C17H13N3OS [P21/m, No. 11] by ML-r2SCAN+rVV10 => mean electron effective mass 5.5 m_e
amorphous SiO2-Y2O3-Al2O3 (molar ratio 79.5:13.9:6.6) by an ML model of a learned potential => density 2.94 g/cm³
Sc6Ni10Te9O2 [P212121, No. 19] by ML-DFT (r2SCAN) => estimated band gap 0.00 eV
monolayer InSe on Ni(110) by ML-r2SCAN+rVV10 => unrelaxed work of separation 1.69 J/m²